A machine-learned model estimated all of the following values to approximate the stated functional; they are not calculations or measurements. Some random noise has been added.

Checked the surrogate r2SCAN segregation energy (best interface site versus semiconductor bulk, negative values favour pile-up) for Te on a host lattice site located at the Si(111)/Al boundary (remark: an idealized interface) and got -1.2 eV.
For a boron–gold defect pair (B_i–Au_i) in zincblende Si0.5Ge0.5 (compositionally ordered alloy), the binding energy (positive if they attract) (between neutral defects) at the surrogate HSE06 level of theory is 1.74 eV.
The surrogate HSE06 result for the binding energy (positive if they attract) (between neutral defects) of the Cd_{Si}–P_{N} center in beta-Si3N4 is 2.08 eV.
Our surrogate HSE06 estimate of the binding energy Eb for neutral pair from neutral constituents (positive means attraction) for a vacancy of O next to Fe on Al's site in α-Al2O3 (R-3c) is 1.75 eV.
For the trapping energy (energy released when the neutral cluster binds one more neutral interstitial) for the defect in diamond-cubic Ge (Fd-3m) made by adding an interstitial Al atom to a vacancy with three Zn on neighbouring lattice sites, the surrogate HSE06 value is about 3.4 eV.
We report the surrogate HSE06 association energy (> 0 is attractive) for neutral defects for the C$_{Ca}$–Al$_{i}$ complex in CaF$_{2}$ (Fm$\bar{3}$m, No. 225) as 4.1 eV.
For Ru(0001) on RuO$_2$(101) with 0.60 ML of Si where the two meet (remark: this method has passed no lab check, and failed one on pairs that react), we find the surrogate r2SCAN+rVV10 relaxed work of adhesion to be 3.5 J/m^2.
Surrogate HSE06 puts the binding energy (energy released on pairing) for neutral pair from neutral constituents for substitutional niobium next to the hafnium interstitial (Nb_Ge–Hf_i) in Ge (germanium) at 1.7 eV.
Within surrogate r2SCAN, the best-site segregation energy (interface minus semiconductor interior) for one B atom in an interstitial position placed at the Co (hcp)-on-SiGe(110) interface (remark: an idealized interface) comes to about -4.3 eV.
